Neural-network predictions for possibly hypothetical materials (not first-principles results)

With ML-r2SCAN, we obtain for NaGdGe38Te8Se32 [P1] a shear modulus G of 14.3 GPa.
Calculations on a (111)-oriented surface of PdCuZn3 [Pnma] with ML-r2SCAN yield an electron work function of 4.37 eV.
Calculations on the Ti(0001)/B-terminated VB2(0001) (aluminium diboride structure) interface with ML-r²SCAN+rVV10 (remark: this method failed a lab check) yield an interfacial cleavage energy of 6.41 J/m2.
Calculations on Ag on AlGaN2(000-1) with ML-r²SCAN with HSE06 band edges (remark: this method failed a lab check) yield a φBn of 3.32 eV.
With ML-r²SCAN+rVV10 with HSE06 band edges, we obtain for the cubic Li2Te(111)/rhombohedral CsICl2(12-32) heterojunction a valence-band offset (Li2Te minus CsICl2) of 2.10 eV.
With ML-r²SCAN+rVV10, we obtain for amorphous Al62Ce31Hf7 oxynitride with 46% N (remark: a learned potential made the glass) a density (d) of 4.75 g cm⁻³.
Calculations on a (031)-oriented surface of PuInAl [Imma] with ML-r2SCAN yield an electron work function of 3.53 eV.
Calculations on the junction between Si0.5625Ge0.34375Sn0.09375 and Sn0.09375Si0.90625, strained to Si0.96875Ge0.03125 (001) with ML-HSE06 with spin–orbit coupling (remark: this method failed a lab check) yield a conduction-band offset (Si0.90625Sn0.09375 minus Si0.5625Ge0.34375Sn0.09375) of -0.13 eV.
With ML-r2SCAN, we obtain for U5Sn3Ge2Ru2Rh3 [P-4m2] a predicted energy band gap of 0.00 eV.
Calculations on a (112)-oriented surface of TaNb2Mn3 [P4/mmm] with ML-r2SCAN yield an electron work function of 4.20 eV.
Calculations on Sn on the Sc site in Sc2WO6 [P42/mnm] (in the growth that favours it most) with ML-r²SCAN with HSE06 band edges (remark: further charges may be stable) yield a formation energy with the Fermi level at midgap of -0.68 eV.
Calculations on amorphous Nb74Ti26 oxide with ML-r2SCAN (remark: a learned potential made the glass) yield a static dielectric constant of 26.2.
With ML-r²SCAN+rVV10, we obtain for the V(110)/MoB2(01−12) (rhombohedral MoB2 structure) interface (remark: this method failed a lab check) an interfacial cleavage energy of 5.04 J/m2.
With ML-r2SCAN, we obtain for Ti2FeNiIr2In2 [P-4m2] a plasma frequency of 3.27 eV.
Calculations on the junction between Mg0.5Cd0.5Te and CdTe0.75Se0.25, strained to CdTe (001) with ML-HSE06 with spin–orbit coupling (remark: this method failed a lab check) yield a valence-band offset (Cd0.5Mg0.5Te minus CdSe0.25Te0.75) of -0.25 eV.
Calculations on the junction between GaSb0.8125As0.1875 and Ga0.0625In0.9375P, strained to InP (001) with ML-HSE06 with spin–orbit coupling (remark: this method failed a lab check) yield a conduction-band offset (In0.9375Ga0.0625P minus GaAs0.1875Sb0.8125) of -0.38 eV.
With ML-r²SCAN+rVV10, we obtain for amorphous Nb61Bi39 oxide (remark: a learned potential made the glass) an elastic modulus of 60 GPa.
With ML-r²SCAN and r²SCAN+rVV10, we obtain for HgCdSbBr [Pmma] an optical dielectric constant of 6.79.
With ML-r²SCAN+rVV10 with HSE06 band edges, we obtain for rhombohedral RbNdSe2(10-14) contacted by hexagonal Hf(10-10) (remark: this method failed a lab check; 4f levels left out) a φBn of 0.30 eV.
With ML-r²SCAN+rVV10, we obtain for Hf2H23C14N3O6 [C2/c] an electron band mass of 9.7 m0.
With ML-r²SCAN+rVV10 with HSE06 band edges, we obtain for monoclinic HfSe3(001) contacted by cubic Th(100) (remark: this method failed a lab check) a φBn of -0.08 eV.
With ML-HSE06, we obtain for rubidium oxide (Rb2O) [Fm-3m] a ΔEf of -0.87 eV per atom.
Calculations on CaSi on CdTe(110) with ML-r2SCAN yield an interfacial energy σ of -0.94 J/m2.
With ML-r2SCAN, we obtain for La3CS2 [C2/m] a ΔEf of -1.75 eV per atom.
With ML-r2SCAN, we obtain for BaCa2Pt [Cmcm] a predicted energy band gap of 0.00 eV.
Calculations on Zr15O8N14 [R-3] with ML-HSE06 yield a predicted energy band gap of 0.77 eV.
With ML-r²SCAN on a learned potential's paths, we obtain for V_Ca migration in triclinic CaSi2O5 (ion charge: 2, path: the easiest) a migration energy of 3.28 eV.
With ML-r²SCAN with HSE06's shift, we obtain for amorphous zirconium titanium oxynitride (Zr0.89Ti0.11O0.651N0.899) (remark: a learned potential made the glass; this method failed a lab check) a predicted Tauc gap energy ET of 2.84 eV.
Calculations on Ni2Mo3O11 [P-3] with ML-r²SCAN+U yield a predicted energy band gap of 3.29 eV.
With ML-r2SCAN, we obtain for NbZr2Ru [C2/m] a plasma frequency of 4.22 eV.
With ML-r2SCAN, we obtain for W4Co7Si [R-3m] a ΔEf of -0.03 eV per atom.
Calculations on a Pd2Ga/4H-SiC(0001) stack with ML-r2SCAN yield an interfacial energy σ of 1.53 J/m2.